Output of a DFT surrogate for possibly hypothetical materials:

[ML-r2SCAN] RbLaTiO4 (P4/nmm), at 300 K: cutoff frequency for 50% of the phonon heat transport = 68.3 1/cm